Surrogate-model predictions

HfO2 (space group Pca2_1), S_O–Sc_Hf
functional: surrogate HSE
remark: shallow levels aren't counted
transition level above valence band (-1/-2): 5.97 eV

3C-SiC (space group F-43m), interstitial F next to interstitial Na
functional: ML-estimated HSE
binding energy (positive if they attract) (between neutral defects): 3.1 eV

monoclinic ZrO2, C_O–O_i
functional: ML-predicted HSE
binding energy (positive if they attract) (between neutral defects): 3.89 eV

alpha-Al2O3 (space group R-3c), Ca on Al's site next to Li on Al's site
functional: estimated HSE
remark: shallow levels aren't counted
transition level above valence band (+2/+1): 0.4 eV

diamond cubic Si, S_Si–Mn_i
functional: surrogate HSE
remark: shallow levels aren't counted
transition level below conduction band (+2/+1): 1.02 eV

wurtzite GaN (space group P6_3mc), S_N–Co_i
functional: ML-HSE
remark: shallow levels aren't counted
transition level above valence band (+3/+2): 0.66 eV

quartz (SiO2) (space group P3_221), Ge_Si–Si_i
functional: estimated HSE
remark: shallow levels aren't counted
transition level above valence band (0/-1): 6.28 eV